Estimated by a model fitted to DFT

With ML-r²SCAN+rVV10, we obtain for tetragonal Sr2Nb5O9(001) covered by NaTl-type LiGa(100) a work of separation W_sep of 1.64 J m⁻². With ML-r²SCAN+rVV10, we obtain for hexagonal Zn(10-10) covered by CaCu5-type ThIr5(0001) a work of separation W_sep of 4.27 J m⁻². Calculations on P-3m1 Ba5Nb4O15(0001) on Pn-3m Cu2O(111) with ML-r²SCAN+rVV10 yield a work of separation W_sep of 1.2 J m⁻². Calculations on Fm-3m MnS(100) on R-3m Ge4As2Te7(0001) with ML-r²SCAN+rVV10 yield a work of separation W_sep of 0.43 J m⁻². Calculations on P6/mmm YB2(10-11) on I4/mmm Mn2Au(110) with ML-r²SCAN+rVV10 yield a work of separation W_sep of 2.43 J m⁻². Calculations on Fd-3m Ca2Nb2O7(110) on F-43m ZnTe(110) with ML-r²SCAN+rVV10 yield a work of separation W_sep of 0.34 J m⁻². With ML-r²SCAN+rVV10, we obtain for cubic SrTiO3(100) covered by rhombohedral MgAl2Se4(0001) a work of separation W_sep of 0.33 J m⁻². Calculations on cubic AlP(100) covered by tetragonal TiAl3(001) with ML-r²SCAN+rVV10 (remark: this method failed a lab check: work of separation) yield a work of separation W_sep of 2.75 J m⁻². With ML-r²SCAN+rVV10, we obtain for P-6m2 TaN(10-10) on R-3 MgPSe3(0001) (remark: this method failed a lab check: work of separation) a work of separation W_sep of 0.3 J m⁻². Calculations on delafossite PtCoO2(11-20) covered by trigonal IrGe4(10-11) with ML-r²SCAN+rVV10 yield a work of separation W_sep of 2.37 J m⁻². Calculations on cubic SiC2N4(110) covered by hexagonal NbSi2(10-10) with ML-r²SCAN+rVV10 (remark: this method failed a lab check: work of separation) yield a work of separation W_sep of 0.87 J m⁻². Calculations on Im-3m K(111) on Pm-3m LaSn3(111) with ML-r²SCAN+rVV10 yield a work of separation W_sep of 0.7 J m⁻². With ML-r²SCAN+rVV10, we obtain for orthorhombic PtSi(100) covered by orthorhombic ScGe(010) a work of separation W_sep of 2.67 J m⁻². With ML-r²SCAN+rVV10, we obtain for antifluorite K2Te(110) covered by L12 ScRh3(100) (remark: this method failed a lab check: work of separation) a work of separation W_sep of 1.3 J m⁻². With ML-r²SCAN+rVV10, we obtain for trigonal Cs2PtC2(10-10) covered by spinel Mg2GeO4(111) a work of separation W_sep of 0.79 J m⁻². Calculations on cubic Ge(110) covered by hexagonal TaB2(10-11) with ML-r²SCAN+rVV10 (remark: this method failed a lab check: work of separation) yield a work of separation W_sep of 1.99 J m⁻².